At the ML-r2SCAN+rVV10 level, K₂SrBi (space group Fm-3m, cubic) shows a B0 of 16 GPa.